Calculated results with some random noise added

compound & symmetry & case & theory & remark & result \\
\hline
diamond cubic Si & Fd-3m & aluminum atom occupying a silicon site paired with interstitial lithium & approximate HSE06 & - & binding energy with pair and constituents neutral 1.57 eV \\
m-HfO2 & - & S-on-O substitution next to In occupying one Hf site & approximate HSE06 & a level of In_Hf–S_O may be missing & fixed-charge binding energy (q = -1) 0.78 eV \\
3C-SiC & - & complex of a nitrogen atom occupying a carbon site and an extra, interstitial hydrogen atom & approximate HSE06 & - & binding energy for all-neutral constituents 1.8 eV \\
germanium & - & C on Ge's site next to a vacancy of Ge & approximate HSE06 & - & binding energy associated with C_Ge(0) + v_Ge(-2) → C_Ge–v_Ge(-2) 0.18 eV \\
bixbyite Y2O3 & - & Ge on Y's site next to a vacancy of Y & approximate HSE06 & the host may rearrange around Ge_Y–v_Y(+1) & transition level above valence band (+1/-2) 2.09 eV \\
Hf0.5Zr0.5O2 in hafnia's polar orthorhombic form, with Hf and Zr in alternate (001) planes & - & aluminum on the zirconium site next to lanthanum on the hafnium site & approximate HSE06 & the host may rearrange around Al_Zr–La_Hf(0) & binding energy (positive if they attract) (between neutral defects) 1.65 eV \\